Surrogate-model predictions (not calculations)

MgZn3Si3Mo2O16 (space group P21/c) by ML-r2SCAN+rVV10 => bulk modulus 89 GPa
NdNbO4(22-1) [C2/c]/GaAs(111)B [F-43m] heterojunction by ML-r2SCAN+rVV10 with HSE06 band edges (remark: 4f levels left out) => valence offset (film less substrate) -3.7 eV